Estimates, from a fitted model

Table. ML-estimated incompressibility [GPa].
Sr₂.₃Hf₀.₇O₄, 110
SrGa₇Pt₂, 90
Ta₀.₈Mo₀.₂C₀.₉₉₆, 340
SrNb4O7, 190
Ag₂Mg(CO₃)₂, 90
GaH₃ (gallane), 9
Si₂Ta₃, 230
NdMn₄Al₈, 100